formula	theory	density [g/cc]
non-crystalline Al-Si-Sc-O (cation ratio Al:Si:Sc = 48:46:6)	an ML model of a learned potential	2.6